Estimates, from a fitted model

# ML-estimated lattice constant c [Å]; ML-estimated volume per atom [Å³]; ML-estimated energy of formation [eV/atom]
Yb7B3 (space group P63mc) | 8.47 25.1 -0.30
Gd2YO2 (space group I4/mmm) | 12.27 19.03 -2.56
SrGa0.31Al0.69Ge (space group P6/mmm) | 5.34 25.0 -0.55
Pb0.1Y0.5Ti0.9Co0.5O3 (space group P4mm) | 11.95 11.21 -2.98
LiSmSe2 (space group R-3m) | 18.08 24.0 -1.90
Ba3Zn2Fe2O5S2 (space group I4/mmm) | 20.99 16.68 -2.10
KPbTeO3N (space group P-6m2) | 7.15 18.59 -1.02
RbCoI3 (space group P63/mmc) | 6.24 36.4 -0.89
TmVGe3 (space group P63/mmc) | 6.34 17.64 -0.55
Eu2Mg3Cu9Au7 (space group P-6) | 6.28 16.50 -0.30
Yb3Mg22 (space group I41/amd) | 8.88 24.9 -0.07
Ce0.8Ba0.2Cu9In2 (space group P4/mbm) | 6.87 15.01 -0.13
LaCuBi (space group P63/mmc) | 9.30 25.9 -0.66
BaLu2Al2O7 (space group P42/mnm) | 11.00 12.05 -3.62
DyRu4I2 (space group P42/mnm) | 8.03 21.3 -0.39